# Surrogate-model predictions for materials that may not exist (not simulated directly)

- Y2Cr2O7 in P-1, (010) surface, from the bulk band edges: ML-r2SCAN+U VBM depth below vacuum 5.12 eV
- Al₂AsSb in P-42c: ML-DFT-r2SCAN average lattice thermal conductivity κ_L at 300 K without isotope scattering (Boltzmann transport equation, r2SCAN) 44 W/(m·K)
- CH₅ClNO₃PZn in P2₁/c: ML-r2SCAN+rVV10 predicted band gap 5.42 eV
- Mg₈Be₈Sn₁₆BiP₃₁ in P1: ML-r2SCANh predicted band gap 1.72 eV
- Ti in P6₃/mmc, isolated Ga solute atom: ML-DFT-r2SCAN solution energy E_sol (elemental solute reference) -1.15 eV
- CoSi₂(111) covered by Re(0001): ML-r2SCAN+rVV10 (remark: this method failed a lab check) work of separation 4.30 J m⁻²
- monolayer ZrS₂ contacted by PdBi₂: ML-r2SCAN+rVV10 with HSE06 band edges (remark: this method failed a lab check) Schottky barrier Φ_n 0.28 eV
- KBa₂ReN₄ (potassium barium rhenium nitride) in P2₁/m, barium self-interstitial: ML-r2SCAN with HSE06 band edges (remark: further charges may be stable) (+/0) charge transition level above the VBM 2.86 eV